Lab notebook, p. 12: Ag0.85InZn0.15Se2, ML-estimated phononic thermal conductivity = 0.55 W/m·K
Lab notebook, p. 12: Ag2HgSnTe4, ML-estimated phononic thermal conductivity = 0.54 W/m·K
Lab notebook, p. 12: InPPd2, ML-estimated phononic thermal conductivity = 1.1 W/m·K